However they are worded, all statements below give machine-learned estimates of the named method's results, not calculations or measurements. Some random noise has been added.

When an interstitial Li atom placed at the ScAs-on-Ge(111) interface (remark: an idealized interface) is treated with surrogate DFT-r2SCAN, the segregation energy (negative when the best interface site is more stable than a site inside the semiconductor) is -0.33 eV.
For Re(0001)/MoO$_{2}$(010) (tugarinovite structure) with a sheet density of 5.0e14 C atoms per cm² between film and substrate (remark: this method has passed no lab check, and failed one on pairs that react), the separation energy per unit area (after relaxation, impurity kept on the side that minimizes the energy) at the surrogate r2SCAN+rVV10 level of theory is 1.81 J/m2.
For a layer of Ni(001) on a substrate of Mg-terminated KMgF$_{3}$(001) (cubic perovskite structure) with 2/3 ML of B sandwiched between them (remark: this method failed a lab check: a work of adhesion's change between two substrates), we find the surrogate r2SCAN+rVV10 interfacial work of separation (both surfaces relaxed, impurity retained by the one that binds it more strongly) to be 0.6 J/m2.
We consider Fe at an interstitial site located at the Si(110)/PtGe$_{2}$ (CaCl2 type) boundary (remark: an idealized interface), for which the surrogate DFT-r2SCAN interfacial segregation energy is -1.94 eV.
If surrogate DFT-HSE06 is used for Au in an interstitial position adjacent to Fe in an interstitial position in zinc-blende AlAs, the resulting binding energy of the complex (neutral pair from neutral constituents, positive = bound) is 1.3 eV.
Surrogate r2SCAN+rVV10 puts the relaxed separation work (lower of the values for leaving the impurity on the film or on the substrate) for the Mo(110)/La$_{2}$SiO$_{5}$(100) (X1 oxyorthosilicate structure) interface after the addition of 7.6e14 B atoms per square centimetre (remark: this method failed a lab check: a work of adhesion's change between two substrates) at about 1.3 J/m2.
In the surrogate r2SCAN+rVV10 description of In(101) on NbSi$_{2}$(0001) (C40 structure) with B at an areal density of 11.4 nm^-2 where the two meet (remark: this method has passed no lab check, and failed one on pairs that react), the relaxed film-substrate work of separation is 1.2 J/m2.
Here the bulk-to-interface segregation energy for an interface between ZrMo$_{2}$ and SiGe(110) containing the Cu interstitial (remark: an idealized interface) is given by surrogate DFT-r2SCAN as -2.6 eV.
Here the cumulative binding energy for a vacancy decorated with three Te and one Sb on adjacent substitutional sites in diamond cubic Si (Fd-3m) (remark: all defects neutral) is given by surrogate DFT-HSE06 as 10.0 eV.
The table lists the surrogate DFT-HSE06 pairing energy (positive means attraction) for neutral defects for Se_O–Na_Al in alpha-Al2O3 (R-3c) as 1.35 eV.
The surrogate DFT-r2SCAN relaxed film-substrate work of separation for the Rh(001)-on-Al$_{2}$O$_{3}$(0001) (corundum structure) interface carrying 6.1e14 C atoms per square centimetre (remark: not checked against measurements) is 1.0 J/m2.
As for the (Fe<sub>i</sub>–N<sub>i</sub>) defect complex in rutile stannic oxide (P4<sub>2</sub>/mnm, no. 136), the association energy (neutral defects, energy released on pairing) with surrogate DFT-HSE06 comes out at about 3.0 eV.
